Approximate values from a learned model for real and hypothetical materials (not simulated directly).

Compound  Space group  System  Method  Remark  Result
rhombohedral Ga2O3(01-12) on top of tetragonal CuGaSe2(110)  -  -  ML-r²SCAN+rVV10 with HSE06 band edges  -  valence offset (film less substrate) -3.02 eV
Nb7TaC8  Fm-3m  -  ML-r2SCAN  -  phonon-limited resistivity at 300 K 27.7 μΩ cm
cubic Mg2Ge(110) on orthorhombic perovskite SrNbO3(100)  -  -  ML-r²SCAN+rVV10  this method failed a lab check  work of separation 1.60 J/m²
R-3c Al2O3(01-12) on I4/mmm Ca4Sb2O(001)  -  -  ML-r²SCAN+rVV10  this method failed a lab check  work of separation 0.96 J/m²
Cs2TcCl6 (cesium hexachlorotechnetate(IV))  Fm-3m  -  ML-r²SCAN+rVV10  without LO-TO splitting  top optical phonon 326 cm-1
amorphous Zr29Hf28Ni23Ti20 oxide  -  -  ML-r²SCAN+rVV10  a learned potential made the glass  formation energy -3.31 eV/atom
amorphous La18B79H3 (at.%, ρ = 2.212 g/cm³)  -  -  ML-r²SCAN+rVV10  a learned potential made the glass  formation energy -0.28 eV/atom
As3BiSe6  P2_1/m  -  ML-r²SCAN and r²SCAN+rVV10  -  static permittivity 73
body-centered cubic wolfram  -  isolated Cr impurity  ML-r2SCAN  -  heat of solution from its element 0.36 eV
Pnma YF3(101) on P63/mmc MoTe2(0001)  -  -  ML-r²SCAN+rVV10  this method failed a lab check  work of separation 0.31 J/m²
amorphous Hf36Zr32Al32 oxide  -  -  ML-r²SCAN+rVV10  a learned potential made the glass  density 6.49 g/cm³
Li (metallic lithium)  Im-3m  isolated V impurity  ML-r2SCAN  -  heat of solution from its element 1.32 eV
PdO  P63/mmc  Pd and O on each other's sites, charge: 0  ML-r2SCAN  -  energy to exchange two nearby atoms 5.66 eV
NiZn/O-terminated diamond(111) Schottky contact  -  -  ML-r2SCAN  -  interface energy -2.56 J/m²
Ga3Ta  I4/mmm  -  ML-vdW-DF-cx  -  energy of formation -0.21 eV/atom
BaTiS3 (barium titanium trisulfide)  Pna2_1  -  ML-r²SCAN and r²SCAN+rVV10  -  static permittivity 56.1
film of HfPb on a-Al2O3  -  -  ML-r2SCAN  a learned potential made the glass; this method failed a lab check  effective work function 4.09 eV
BaHgTe3Zn  P2_1/m  -  ML-r²SCAN and r²SCAN+rVV10  -  static permittivity 16.7
AsBaPRh2  I4mm  -  ML-r2SCAN  -  bulk modulus 86 GPa
Ga8In6Mg(10-14)  R-3  -  ML-r2SCAN  -  surface energy 0.44 J/m2
AlMgS4Ti(103)  Imma  from the bulk band edges  ML-HSE06  -  ionization energy 5.88 eV
MgCd2ZnTe4  I-4  -  ML-r²SCAN+rVV10  without LO-TO splitting  top optical phonon 257 cm-1
GaAs0.6875Sb0.3125/AlAs on GaAs(001)  -  -  ML-HSE06+SOC  this method failed a lab check  hole barrier from the first layer into the second 1.09 eV
amorphous (SnO2)0.844(In2O3)0.121(Ga2O3)0.035  -  -  ML-r²SCAN+rVV10  a learned potential made the glass  Young's modulus 125 GPa